# Machine-learning estimates for real and hypothetical materials (not calculations)

ML-r2SCAN run on zinc titanium nitride (ZnTi3N2) (P6_3/mmc, #194), neutral vacancy on the N sublattice (V_N), N-rich growth conditions finished: energy of formation = 4.21 eV
ML-r2SCAN run on intermetallic TiGa2Sn2 (Amm2, #38), neutral vacancy on the Sn sublattice (V_Sn), Sn-rich growth conditions finished: energy of formation = 0.73 eV
ML-r2SCAN run on BeCdGe2P4 (I-4, #82), neutral vacancy on the P sublattice (V_P), P-rich growth conditions finished: energy of formation = 1.94 eV
ML-r2SCAN run on Na3Ac3Sb5Os3 (P1, #1), neutral vacancy on the Os sublattice (V_Os), Os-rich growth conditions finished: energy of formation = 0.04 eV
ML-r2SCAN run on perovskite calcium stannate, neutral vacancy on the Sn sublattice (V_Sn), Sn-rich growth conditions finished: energy of formation = 11.08 eV
ML-r2SCAN run on strontium chromium oxide (Sr2CrO5) (Pnma, #62), neutral vacancy on the O sublattice (V_O), O-rich growth conditions finished: energy of formation = 1.53 eV
ML-r2SCAN run on intermetallic Y2AuTi3 (P6/mmm, #191), neutral vacancy on the Au sublattice (V_Au), Au-rich growth conditions finished: energy of formation = 3.17 eV
ML-r2SCAN run on yttrium scandium oxide (YSc3O6) (R3, #146), neutral vacancy on the O sublattice (V_O), O-rich growth conditions finished: energy of formation = 7.03 eV
ML-r2SCAN run on Li2Ga3As2OsSe3 (P-1, #2), neutral vacancy on the Os sublattice (V_Os), Os-rich growth conditions finished: energy of formation = 0.86 eV
ML-r2SCAN+rVV10 run on SbSiS3 (R-3), neutral Sb vacancy, Sb-rich finished: energy of formation = 1.02 eV
ML-r2SCAN+U run on Cd2CuIrO6 (R3), neutral O vacancy, O-rich finished: energy of formation = 1.91 eV
ML-r2SCAN+rVV10 run on Sr2GaGeSe5 (Cmc2_1, #36), neutral vacancy on the Sr sublattice (V_Sr), Sr-rich growth conditions finished: energy of formation = 5.53 eV
ML-r2SCAN+rVV10 run on Sc2TeS2 (Immm), neutral S vacancy, S-rich finished: energy of formation = 4.27 eV
ML-r2SCAN run on calcium tin oxide (Ca3Sn2O7) (Cmc2_1, #36), neutral vacancy on the O sublattice (V_O), O-rich growth conditions finished: energy of formation = 4.69 eV
ML-r2SCAN run on LaAu (Pm-3m), neutral La vacancy, La-rich finished: energy of formation = 1.89 eV
ML-r2SCAN run on magnesium tantalum nitride (Mg5TaN4) (P2/m, #10), neutral vacancy on the N sublattice (V_N), N-rich growth conditions finished: energy of formation = 3.34 eV